a-SiO2/(Pb,Mg)Ox/a-HfO2 (Pb:Mg = 75:25 in the interlayer) / ML-r²SCAN (remark: a learned potential made the glass; this method failed a lab check; the HfO2 is largely crystalline) / threshold shift: -0.817 V
amorphous SiO2/HfO2 with an oxide layer of 75% Cs and 25% In / ML-r²SCAN (remark: a learned potential made the glass; this method failed a lab check; the HfO2 is largely crystalline) / threshold shift: -1.819 V
a-SiO2/(Dy,Zr)Ox/a-HfO2 (Dy:Zr = 75:25 in the interlayer) / ML-r²SCAN (remark: a learned potential made the glass; this method failed a lab check; the HfO2 is largely crystalline) / threshold shift: -0.311 V
a-SiO2/(W,Mo)Ox/a-HfO2 (W:Mo = 75:25 in the interlayer) / ML-r²SCAN (remark: a learned potential made the glass; this method failed a lab check; the HfO2 is largely crystalline) / threshold shift: -0.211 V
amorphous SiO2/HfO2 with an oxide layer of 75% Ho and 25% Mg / ML-r²SCAN (remark: a learned potential made the glass; this method failed a lab check; the HfO2 is largely crystalline) / threshold shift: -0.348 V
a-SiO2/(Sr,Ce)Ox/a-HfO2 (Sr:Ce = 75:25 in the interlayer) / ML-r²SCAN (remark: a learned potential made the glass; this method failed a lab check; the HfO2 is largely crystalline) / threshold shift: -0.912 V
amorphous SiO2/HfO2 with an oxide layer of 75% Lu and 25% Ca / ML-r²SCAN (remark: a learned potential made the glass; this method failed a lab check; the HfO2 is largely crystalline) / threshold shift: -0.420 V
a-SiO2/(Dy,Ra)Ox/a-HfO2 (Dy:Ra = 50:50 in the interlayer) / ML-r²SCAN (remark: a learned potential made the glass; this method failed a lab check; the HfO2 is largely crystalline) / threshold shift: -0.767 V
a-SiO2/(Nd,Ca)Ox/a-HfO2 (Nd:Ca = 75:25 in the interlayer) / ML-r²SCAN (remark: a learned potential made the glass; this method failed a lab check; the HfO2 is largely crystalline) / threshold shift: -0.693 V
a-SiO2/(Ca,Sm)Ox/a-HfO2 (Ca:Sm = 50:50 in the interlayer) / ML-r²SCAN (remark: a learned potential made the glass; this method failed a lab check; the HfO2 is largely crystalline) / threshold shift: -0.722 V
amorphous SiO2/HfO2 with an oxide layer of 50% Pm and 50% Zr, at 10.9×10¹⁴ cations/cm² / ML-r²SCAN (remark: a learned potential made the glass; this method failed a lab check; the HfO2 is largely crystalline) / threshold shift: -0.329 V
a-SiO2/(Na,V)Ox/a-HfO2 (Na:V = 50:50 in the interlayer) / ML-r²SCAN (remark: a learned potential made the glass; this method failed a lab check; the HfO2 is largely crystalline) / threshold shift: -1.096 V
a-SiO2/(C,Sn)Ox/a-HfO2 (C:Sn = 50:50 in the interlayer) / ML-r²SCAN (remark: a learned potential made the glass; this method failed a lab check; the HfO2 is largely crystalline) / threshold shift: -0.235 V
SiO2/HfO2 (amorphous, dipole layer: Ta oxide, cation dose: 3.6×10¹⁴/cm²) / ML-r²SCAN (remark: a learned potential made the glass; this method failed a lab check; the HfO2 is largely crystalline) / threshold shift: -0.220 V
a-SiO2/(C,Ga)Ox/a-HfO2 (C:Ga = 75:25 in the interlayer) / ML-r²SCAN (remark: a learned potential made the glass; this method failed a lab check; the HfO2 is largely crystalline) / threshold shift: -0.369 V
amorphous SiO2–HfO2 dielectric stack incorporating an interlayer of tellurium oxide / ML-r²SCAN (remark: a learned potential made the glass; this method failed a lab check; the HfO2 is largely crystalline) / threshold shift: -0.913 V
a-SiO2/(La,Na)Ox/a-HfO2 (La:Na = 50:50 in the interlayer) / ML-r²SCAN (remark: a learned potential made the glass; this method failed a lab check; the HfO2 is largely crystalline) / threshold shift: -1.200 V
a-SiO2/(Ti,Po)Ox/a-HfO2 (Ti:Po = 75:25 in the interlayer) / ML-r²SCAN (remark: a learned potential made the glass; this method failed a lab check; the HfO2 is largely crystalline) / threshold shift: -0.568 V
amorphous SiO2/HfO2 with an oxide layer of 50% Ca and 50% Te / ML-r²SCAN (remark: a learned potential made the glass; this method failed a lab check; the HfO2 is largely crystalline) / threshold shift: -0.746 V
a-SiO2/(Sr,B)Ox/a-HfO2 (Sr:B = 75:25 in the interlayer) / ML-r²SCAN (remark: a learned potential made the glass; this method failed a lab check; the HfO2 is largely crystalline) / threshold shift: -0.986 V
a-SiO2/(Be,Sr)Ox/a-HfO2 (Be:Sr = 75:25 in the interlayer) / ML-r²SCAN (remark: a learned potential made the glass; this method failed a lab check; the HfO2 is largely crystalline) / threshold shift: -0.315 V
a-SiO2/(Pb,Zr)Ox/a-HfO2 (Pb:Zr = 75:25 in the interlayer) / ML-r²SCAN (remark: a learned potential made the glass; this method failed a lab check; the HfO2 is largely crystalline) / threshold shift: -0.726 V
a-SiO2/(Ac,Th)Ox/a-HfO2 (Ac:Th = 75:25 in the interlayer) / ML-r²SCAN (remark: a learned potential made the glass; this method failed a lab check; the HfO2 is largely crystalline) / threshold shift: -0.552 V
amorphous SiO2/HfO2 with an oxide layer of 50% Ge and 50% Nd / ML-r²SCAN (remark: a learned potential made the glass; this method failed a lab check; the HfO2 is largely crystalline) / threshold shift: -0.316 V